Formula & Functional & Remark & Vth change [V] \\
\hline
amorphous SiO₂/HfO₂ interface modified by an oxide layer of 50 at.% Ge and 50 at.% Sn on a cation basis & ML-r²SCAN & a learned potential made the glass; this method failed a lab check; the HfO2 is largely crystalline & -0.062 \\
amorphous SiO₂/HfO₂ interface modified by an oxide layer of 75 at.% Lu and 25 at.% Pr on a cation basis & ML-r²SCAN & a learned potential made the glass; this method failed a lab check; the HfO2 is largely crystalline & -0.337 \\
a-SiO₂/a-HfO₂ interface with ThO_x interlayer (Th dose 3.6×10¹⁴ cm⁻²) & ML-r²SCAN & a learned potential made the glass; this method failed a lab check; the HfO2 is largely crystalline & -0.413 \\
amorphous SiO₂/HfO₂ interface modified by an oxide layer of 75 at.% P and 25 at.% In on a cation basis & ML-r²SCAN & a learned potential made the glass; this method failed a lab check; the HfO2 is largely crystalline & -0.386 \\
amorphous SiO₂/HfO₂ interface modified by an oxide layer of 50 at.% Rb and 50 at.% Ge on a cation basis & ML-r²SCAN & a learned potential made the glass; this method failed a lab check; the HfO2 is largely crystalline & -1.126 \\
amorphous SiO₂/HfO₂ with a mixed-oxide dipole layer (50% Dy, 50% Tm, 10.9×10¹⁴ cations/cm²) & ML-r²SCAN & a learned potential made the glass; this method failed a lab check; the HfO2 is largely crystalline & -0.316 \\
amorphous SiO₂/HfO₂ interface modified by an oxide layer of 75 at.% Al and 25 at.% Sn on a cation basis & ML-r²SCAN & a learned potential made the glass; this method failed a lab check; the HfO2 is largely crystalline & 0.088 \\
amorphous SiO₂/HfO₂ interface modified by an oxide layer of 75 at.% In and 25 at.% Tc on a cation basis & ML-r²SCAN & a learned potential made the glass; this method failed a lab check; the HfO2 is largely crystalline & -0.157 \\
amorphous SiO₂/HfO₂ interface modified by an oxide layer of 75 at.% Ba and 25 at.% Ca on a cation basis & ML-r²SCAN & a learned potential made the glass; this method failed a lab check; the HfO2 is largely crystalline & -1.278 \\
amorphous SiO₂/HfO₂ with a mixed-oxide dipole layer (50% Mg, 50% Zr, 3.6×10¹⁴ cations/cm²) & ML-r²SCAN & a learned potential made the glass; this method failed a lab check; the HfO2 is largely crystalline & -0.186 \\
amorphous SiO₂/HfO₂ interface modified by an oxide layer of 75 at.% Bi and 25 at.% Ga on a cation basis & ML-r²SCAN & a learned potential made the glass; this method failed a lab check; the HfO2 is largely crystalline & -0.571 \\
amorphous SiO₂/HfO₂ with a mixed-oxide dipole layer (50% Eu, 50% Lu, 10.9×10¹⁴ cations/cm²) & ML-r²SCAN & a learned potential made the glass; this method failed a lab check; the HfO2 is largely crystalline & -0.353 \\
amorphous SiO₂/HfO₂ interface modified by an oxide layer of 50 at.% La and 50 at.% Th on a cation basis & ML-r²SCAN & a learned potential made the glass; this method failed a lab check; the HfO2 is largely crystalline & -0.515 \\
amorphous SiO2/HfO2 with an oxide layer of 75% Mg and 25% Ta & ML-r²SCAN & a learned potential made the glass; this method failed a lab check; the HfO2 is largely crystalline & -0.256 \\
amorphous SiO2/HfO2 with an oxide layer of 50% In and 50% Th & ML-r²SCAN & a learned potential made the glass; this method failed a lab check; the HfO2 is largely crystalline & -0.214 \\
amorphous SiO₂/HfO₂ interface modified by an oxide layer of 50 at.% Cs and 50 at.% Ca on a cation basis & ML-r²SCAN & a learned potential made the glass; this method failed a lab check; the HfO2 is largely crystalline & -1.612 \\